Surrogate-model predictions

Formula & Symmetry & System & Functional & Remark & Result \\
\hline
4H-SiC & P63mc & complex of Ti on the Si site and a C_i interstitial & ML-predicted HSE06 & shallow levels aren't counted & position of the +2/+1 level above the VBM 0.94 eV \\
bixbyite In2O3 & Ia-3 & substitutional C on the In site directly beside the Al-on-In substitution & ML-predicted HSE06 & shallow levels aren't counted & E(+2/+1) − E_VBM 0.69 eV \\
monoclinic HfO2 & - & interstitial Cu next to interstitial H & ML-estimated HSE06 & shallow levels aren't counted & ε(0/-2) referenced to the valence band edge 5.2 eV \\
magnesium oxide (MgO) & Fm-3m & interstitial Co atom next to an interstitial vanadium atom & ML-predicted DFT-HSE06 & shallow levels aren't counted & charge-state transition level (+6/+5) referenced to the VBM 0.24 eV \\
anatase TiO2 & I41/amd & Se on O's site next to Y on Ti's site & surrogate HSE06 & shallow levels aren't counted & ε(+5/+3) − E_V 1.43 eV \\
β-Ga2O3 & C2/m & interstitial N atom and one C atom in place of a host O atom on neighbouring sites & estimated HSE06 & shallow levels aren't counted & ε(+3/+1) referenced to the valence band edge 2.57 eV \\
α-Al2O3 & R-3c & nearest-neighbour pair of the Ca_Al substitutional defect and one O atom in an interstitial position & ML-estimated HSE06 & shallow levels aren't counted & +2/+1 ionization level above the VBM 0.36 eV \\
rutile GeO2 & P42/mnm & extra Mn atom between lattice sites adjacent to Lu at a site normally held by Ge & estimated HSE06 & shallow levels aren't counted & thermodynamic +3/+2 level above the valence band 0.6 eV \\
orthorhombic Si2N2O & - & Cu_i defect and interstitial Cu on neighbouring sites & ML-predicted HSE06 & shallow levels aren't counted & location of ε(+3/+2) above the valence band edge 0.12 eV \\
bulk hexagonal BN & - & 1NN complex of W on the B sublattice with F on the N sublattice & surrogate HSE06 & shallow levels aren't counted & transition level for 0/-1 relative to the VBM 4.13 eV \\
wurtzite ZnO & - & nearest-neighbour pair of As at a site normally held by Zn and B occupying one Zn site & ML-HSE06 & shallow levels aren't counted & location of ε(+4/+3) above the valence band edge 0.82 eV \\
silicon & - & K_Si-Sn_Si complex & estimated HSE06 & shallow levels aren't counted & thermodynamic +2/+1 level above the valence band 0.11 eV \\
zinc-blende ZnTe & - & interstitial O immediately neighbouring the Ga-on-Zn substitution & ML-estimated HSE06 & shallow levels aren't counted & transition level above valence band (+1/-1) 2.08 eV \\
rutile SnO2 & P42/mnm & Ni interstitial in the first coordination shell of a vacancy left by a missing Sn atom & ML-estimated HSE06 & shallow levels aren't counted & thermodynamic -1/-2 level above the valence band 2.2 eV \\
zinc-blende GaAs & - & nearest-neighbour pair of Mn substituting for Ga and Be substituting for Ga & surrogate HSE06 & shallow levels aren't counted & location of ε(-1/-2) above the valence band edge 0.63 eV \\
hexagonal La2O3 & P-3m1 & missing O atom next to a Li interstitial & ML-estimated HSE06 & shallow levels aren't counted & energy of the -1/-2 transition above the valence band top 5.26 eV \\